Rough figures, taken from calculations and perturbed at random

Q: What does approximate HSE06 give for the La_Zr substitutional defect and one Si atom in place of a host Hf atom side by side in HfZrO4 (space group Pc) (an ordered alloy) (remark: the host may rearrange around La_Zr–Si_Hf(+1))?
A: The energy lowering upon pairing, La_Zr(0) + Si_Hf(+1) → La_Zr–Si_Hf(+1) is 1.1 eV.

Q: What does approximate HSE06 give for the Ag_Zn substitutional defect adjacent to the Sn_Zn substitutional defect in wurtzite ZnO?
A: The energy gain upon Ag_Zn(0) + Sn_Zn(+2) → Ag_Zn–Sn_Zn(+2) is 0.04 eV.

Task: estimate the approximate HSE06 result for P at a site normally held by Si and an empty O lattice site side by side in zircon, ZrSiO4.
Answer: binding energy (positive if they attract) (between neutral defects) 1.74 eV

Task: estimate the approximate HSE06 result for a complex of Ti replacing a Si atom and a H atom at an interstitial site in β-Si3N4.
Answer: binding energy with pair and constituents neutral 1.67 eV

Q: What does approximate HSE06 give for the nearest-neighbour pair of the F_O substitutional defect and the F_O substitutional defect in bixbyite Sc2O3?
A: The pair binding energy at total charge -1 is 0.3 eV.

Q: What does approximate HSE06 give for F on O's site next to a vacancy of Al in rhombohedral LaAlO3?
A: The binding energy for F_O(+1) + v_Al(-3) → F_O–v_Al(-2) is 0.73 eV.

Q: What does approximate HSE06 give for interstitial H adjacent to Ta at a site normally held by W in bulk 2H-WSe2?
A: The binding energy (positive if they attract) (Fermi level at the valence band's top) is 0.64 eV.

Task: estimate the approximate HSE06 result for the first-neighbour pair formed by an interstitial C atom and Al on the C sublattice in C (space group Fd-3m).
Answer: binding energy with pair and constituents neutral 3.12 eV